# Output of a DFT surrogate for real and hypothetical materials (not first-principles results)

ML-PBEsol+U run on triclinic F9 Fe1 Pu3 Rh1 S1 (P1) finished: largest longitudinal d = 7.2 pC/N